# A fitted model's guesses for real and hypothetical materials (not simulated directly)

Compound	Symmetry	Case	Method	Result
LiZn2BS4	Pmc21, No. 26	300 K	ML-r2SCAN+rVV10	lattice thermal conductivity without isotope scattering 11.1 W/m·K
SnGe2Si	I-42d	at 300 K	ML-DFT-r2SCAN	lattice thermal conductivity without isotope scattering 34 W/m·K
Li2SnZrS4 (lithium tin zirconium sulfide)	C2/c, No. 15	300 K	ML-r2SCAN+rVV10	lattice thermal conductivity without isotope scattering 1.30 W/m·K
MgCdSb4 (magnesium cadmium antimonide)	C2, No. 5	-	ML-r2SCAN+rVV10	isotope-pure κ_ph at room temperature, averaged over directions (BTE, r2SCAN) 1.68 W/m·K
Sr2TiO4	P21/c	-	ML-DFT-r2SCAN	isotope-pure κ_ph at room temperature, averaged over directions (BTE, r2SCAN) 2.15 W/m·K
Zr3In4SnGe3S19	C2, No. 5	-	ML-r2SCAN+rVV10	isotope-pure κ_ph at room temperature, averaged over directions (BTE, r2SCAN) 0.80 W/m·K
SnGe2Br6	P-3m1	at 300 K	ML-r2SCAN+rVV10	lattice thermal conductivity without isotope scattering 0.78 W/m·K
TlMnF4 (thallium manganese fluoride)	C2/c, No. 15	300 K	ML-r2SCAN+U	lattice thermal conductivity without isotope scattering 0.87 W/m·K